Crystal	Theory	Remark	n-type SBH [eV]
orthorhombic Au2O3(010) with a bcc Ta(100) overlayer	ML-r2SCAN+rVV10 with HSE06 band edges	this method failed a lab check	1.21